AtO₆RhSr (P312), temperature: 300
functional: ML-r2SCAN
average lattice thermal conductivity κ_L at 300 K without isotope scattering (Boltzmann transport equation, r2SCAN): 6 W/mK

ZrSnO3 (R-3)
functional: ML-r²SCAN+rVV10
average lattice thermal conductivity κ_L at 300 K without isotope scattering (Boltzmann transport equation, r2SCAN): 10 W/mK

Cs2CuH3 (P63/mmc), at 300 K
functional: ML-r2SCAN
lattice thermal conductivity without isotope scattering: 1.2 W/mK

Ca2Ni7F18 (Ama2), at 300 K
functional: ML-r²SCAN+U
lattice thermal conductivity without isotope scattering: 3.1 W/mK